Machine-learning estimates, not calculations

Task: estimate the ML-predicted HSE06 result for Be in place of one Zr atom paired with a C atom occupying an O site in Hf0.5Zr0.5O2 in hafnia's polar orthorhombic form, with Hf and Zr in alternate (001) planes (remark: shallow levels aren't counted).
Answer: thermodynamic +4/+2 level above the valence band 2.74 eV